{"formula": "Fe8Al2Au", "sg": "I4/m", "xc": "ML-r2SCAN", "G [GPa]": 59}
{"formula": "(112) I3 K1 Sr1 surface", "sg": "Pnma", "xc": "ML-r2SCAN", "surface energy γ [J/m²]": 0.2}
{"formula": "N dissolved in Cu at 800 K", "xc": "ML-r2SCAN", "grain-boundary segregation free energy ΔG_seg [eV]": -0.6}
{"formula": "amorphous N27Si66H7 at 2.984 g/cm³", "xc": "ML-r2SCAN+rVV10", "remark": "a learned potential made the glass", "Young's modulus of elasticity [GPa]": 196}
{"formula": "amorphous tantalum tungsten oxide (Ta0.76W0.24O2.62)", "xc": "ML-r2SCAN with HSE06's shift", "remark": "a learned potential made the glass; this method failed a lab check", "predicted Eg (Tauc) [eV]": 4.2}
{"formula": "a-Al2O3–largely disordered BaFe interface", "xc": "ML-r2SCAN", "remark": "a learned potential made the glass; this method failed a lab check", "effective work function (EWF) [eV]": 3.2}
{"formula": "MgNi3O4", "sg": "Pmn21", "case": "carriers: holes", "xc": "ML-HSE06 with spin-orbit coupling where it matters, averaged at 300 K, over all directions", "avg. mh* at the HSE06 level [m₀]": 2.4}
{"formula": "trirutile Li2GeF6", "xc": "ML-r2SCAN0", "E_form [eV per atom]": -3.1}
{"formula": "In2 Mo6 P3 Se18", "sg": "Imma", "xc": "ML-r2SCAN+rVV10", "remark": "without LO-TO splitting", "ω_max(Γ) [cm⁻¹]": 420}
{"formula": "BeCdSn2As4", "sg": "P2", "xc": "ML-r2SCAN", "G [GPa]": 35}
{"formula": "(11-20) Al3 Er1 N4 O3 Si1 Sr1 surface", "sg": "P6_3mc", "xc": "ML-r2SCAN", "remark": "4f levels left out", "VBM depth below vacuum [eV]": 5.2}
{"formula": "RbK2AuO2", "sg": "Pnma", "xc": "ML-r2SCAN", "static dielectric constant κ": 8}
{"formula": "Al1 Sn3 Ta12", "sg": "Pmmm", "xc": "ML-r2SCAN", "E_form [eV per atom]": -0.1}
{"formula": "(101) Cu3 Lu3 O24 Sc10 surface", "sg": "P4/mnc", "case": "from the bulk band edges", "xc": "ML-r2SCAN", "VBM depth below vacuum [eV]": 6.2}
{"formula": "RbLaS2(10-14) on top of BaSnO3(100), lattice match 2", "xc": "ML-r2SCAN+rVV10 with HSE06 band edges", "hole barrier from RbLaS2 into BaSnO3 [eV]": 1.5}
{"formula": "Ge3 S6 Se9 Zn2", "sg": "Pna2_1", "case": "Ni_Se center", "xc": "ML-HSE06", "remark": "further charges may be stable", "transition level ε(-1/0) measured from the VBM [eV]": 1.4}
{"formula": "amorphous silicon indium aluminum oxide (In/(Si+In+Al) = 0.26, Al/(Si+In+Al) = 0.13)", "xc": "ML-r2SCAN with HSE06's shift", "remark": "a learned potential made the glass; this method failed a lab check", "predicted Eg (Tauc) [eV]": 4.4}
{"formula": "Ge1 W9", "sg": "P4/mbm", "xc": "ML-r2SCAN", "E_form [eV per atom]": 0.1}
{"formula": "Ba9 O24 Sb2 V4", "sg": "P-3m1", "case": "at 300 K", "xc": "ML-r2SCAN", "lattice contribution to thermal conductivity in the isotopically pure limit [W/(m K)]": 1.0}
{"formula": "Cu5Tc3Pt3Rh", "sg": "Pmma", "xc": "ML-r2SCAN", "predicted Eg [eV]": 0.0}
{"formula": "B2 Te3", "sg": "Cc", "xc": "ML-r2SCAN+rVV10", "remark": "without LO-TO splitting", "ω_max(Γ) [cm⁻¹]": 677}
{"formula": "6H-Ba3CoSb2O9", "xc": "ML-r2SCAN+U", "effective mass (holes) [m₀]": 6}
{"formula": "Ba2 O11 Sr1 Ti4", "sg": "I-4m2", "xc": "ML-HSE06", "predicted Eg [eV]": 3.3}
{"formula": "Cd1 Cl1 Mg1 P1", "sg": "Pna2_1", "xc": "ML-r2SCAN+rVV10", "E_form [eV per atom]": -1.0}
{"formula": "Ti3Pt in contact with ZnTe(001)", "xc": "ML-r2SCAN", "energy per unit interface area [J/m²]": 0.5}
{"formula": "BaCrO4", "sg": "I41/a", "case": "Ba migration by the vacancy mechanism, charge: 2, path: the easiest", "xc": "ML-HSE06 on a learned potential's paths", "barrier height for migration [eV]": 1.6}
{"formula": "MgCoNi2C", "sg": "P4/mmm", "xc": "ML-r2SCAN", "free-carrier plasma frequency [eV]": 3.0}
{"formula": "As2 S3", "sg": "P2_1/c", "case": "Te_As center", "xc": "ML-HSE06", "remark": "further charges may be stable", "transition level ε(0/+1) measured from the VBM [eV]": 1.6}
{"formula": "(110) Al1 Pt1 Ti2 surface", "sg": "P4/mmm", "xc": "ML-r2SCAN", "surface energy γ [J/m²]": 1.8}
{"formula": "face-centered cubic Pd", "case": "dilute-limit Al incorporation", "xc": "ML-r2SCAN", "enthalpy of dissolution of the solute from its elemental form [eV]": -2.7}
{"formula": "amorphous SiO2/HfO2 with a mixed-oxide dipole layer (75% Ti, 25% La)", "xc": "ML-r2SCAN", "remark": "a learned potential made the glass; this method failed a lab check; the HfO2 is largely crystalline", "ΔVt [V]": -0.22}
{"formula": "Au(111)/Ca2ZnN2(110)", "xc": "ML-r2SCAN+rVV10", "remark": "this method failed a lab check", "work of interfacial separation [J/m²]": 1.3}